What's the ML-estimated E_g of RbLu7S11? It's 2.44 eV.